Calculated results with some random noise added

formula & symmetry & system & functional & result \\
\hline
monoclinic hafnia & P2$_1$/c & F$_{\mathrm{O}}$-Mg$_{\mathrm{Hf}}$ associate & approximate HSE06 & binding energy (positive if they attract) (F_O(+1) + Mg_Hf(-2) → F_O–Mg_Hf(-1)) 1.14 eV \\
zinc-blende GaAs & F-43m & Ga on As's site next to Se on As's site & approximate HSE06 & binding energy (positive if they attract) (Fermi level at mid-gap) 0.63 eV \\